Machine-learning estimates, not calculations

formula	space group	case	theory	remark	result
monoclinic HfO2	#14	complex of B incorporated on the Hf sublattice and B incorporated on the Hf sublattice (B(Hf)–B(Hf))	ML-predicted DFT-HSE06	shallow levels aren't counted	(+1/0) thermodynamic transition level below the conduction band edge 4.77 eV
SiC	#186	As–vacancy pair moving on the C sublattice, 4H, singly positive	surrogate DFT-HSE06	-	migration barrier 5.18 eV